Machine-learning estimates, not calculations

According to ML-estimated r²SCAN+rVV10, R-3m Ca2PI(0001) on P-3m1 SrMg2Bi2(0001) has a work of separation (WoS) of 0.2 J/m2.
At the ML-estimated r²SCAN+rVV10 level, Fm-3m InTe(111) on Fd-3m LiGa(110) shows a work of separation (WoS) of 0.8 J/m2.
At the ML-estimated r²SCAN+rVV10 level, a BaO2H2(001)/PrBr3(10-10) stack shows a work of separation (WoS) of 0.4 J/m2.
At the ML-estimated r²SCAN+rVV10 level, a HfN(100)/MnAl(001) stack shows a work of separation (WoS) of 2.8 J/m2.
According to ML-estimated r²SCAN+rVV10, a Ta(110)/CsAu(110) stack (remark: this method failed a lab check: work of separation) has a work of separation (WoS) of 1.6 J/m2.
At the ML-estimated r²SCAN+rVV10 level, a MnPd(110)/Si(110) stack (remark: this method failed a lab check: work of separation) shows a work of separation (WoS) of 3 J/m2.
At the ML-estimated r²SCAN+rVV10 level, a ZrC(100)/BaSiO3(001) stack (remark: this method failed a lab check: work of separation) shows a work of separation (WoS) of 0.7 J/m2.
According to ML-estimated r²SCAN+rVV10, a Ti6O(0001)/PdSi(101) stack has a work of separation (WoS) of 4 J/m2.
According to ML-estimated r²SCAN+rVV10, a SrPd2(111)/hexagonal C(0001) stack has a work of separation (WoS) of 0.9 J/m2.
According to ML-estimated r²SCAN+rVV10, an YPd3(111)/HfSiS(001) stack has a work of separation (WoS) of 1.4 J/m2.
At the ML-estimated r²SCAN+rVV10 level, a DyH2(110)/NaI(110) stack (remark: this method failed a lab check: work of separation) shows a work of separation (WoS) of 0.4 J/m2.
According to ML-estimated r²SCAN+rVV10, a SrPd5(10-10)/MgTe(10-10) stack (remark: this method failed a lab check: work of separation) has a work of separation (WoS) of 1.6 J/m2.
According to ML-estimated r²SCAN+rVV10, a PtGe(011)/PrH2(111) stack has a work of separation (WoS) of 1.9 J/m2.
According to ML-estimated r²SCAN+rVV10, Pm-3m MgPd(110) on P-62m CaAgAs(10-10) (remark: this method failed a lab check: work of separation) has a work of separation (WoS) of 1.9 J/m2.
At the ML-estimated r²SCAN+rVV10 level, a MnIr(110)/CuAu(110) stack shows a work of separation (WoS) of 3.4 J/m2.
At the ML-estimated r²SCAN+rVV10 level, R3m NiS(11-20) on Fm-3m ScS(100) shows a work of separation (WoS) of 1.6 J/m2.
According to ML-estimated r²SCAN+rVV10, a Ga(111)/CaCl2(100) stack (remark: this method failed a lab check: work of separation) has a work of separation (WoS) of 0.3 J/m2.
According to ML-estimated r²SCAN+rVV10, a W(110) coating on RuB2(110) (ruthenium diboride type) (remark: this method has passed no lab check, and failed one on pairs that react) has an interfacial cleavage energy of 5.2 J/m2.
At the ML-estimated r²SCAN+rVV10 level, a NdSF(001)/SiO2(001) [P4_12_12] stack shows a work of separation (WoS) of 1.3 J/m2.
According to ML-estimated r²SCAN+rVV10, a NiB(010)/Mg3Sb2(10-11) stack (remark: this method failed a lab check: work of separation) has a work of separation (WoS) of 1.1 J/m2.
At the ML-estimated r²SCAN+rVV10 level, an Al(110)/Cu2ZnSiTe4(110) stack (remark: this method failed a lab check: work of separation) shows a work of separation (WoS) of 0.9 J/m2.
According to ML-estimated r²SCAN+rVV10, a FeSe2(101)/Rb2PtS2(011) stack has a work of separation (WoS) of 0.4 J/m2.
At the ML-estimated r²SCAN+rVV10 level, an AgMg(110) coating on Re-ended ReB2(0001) (rhenium diboride type) (remark: this method has passed no lab check, and failed one on pairs that react) shows an interfacial cleavage energy of 3.3 J/m2.
At the ML-estimated r²SCAN+rVV10 level, a NdPt2(111)/Pd5B2(100) stack shows a work of separation (WoS) of 3.3 J/m2.